Estimates, from a fitted model

Columns: ML-estimated volume per atom [Å³ per atom]; ML-estimated highest zone-centre phonon frequency [cm^-1]; ML-estimated Debye temperature [kelvin]; ML-estimated incompressibility [gigapascals]; ML-estimated temperature of fusion [K]
Ni2VO(PO4)2 is 11.0 1208 538 92 1500
CsScSnO4 is 16.8 756 342 78 1700
Li3Ag6Sn4F25 is 13.6 617 254 48.1 780
LiPr2TaO6 is 12.7 751 386 111 2100
InLu2S4Br is 24 335 215 46.0 1600
YIn0.06Al2.94B4O12 is 9.0 1378 735 187 1600
AgCO0.03N0.97 is 18.0 2200 183 26.7 510
TeGe3H9Se2F5 is 14.8 2103 182 12.9 380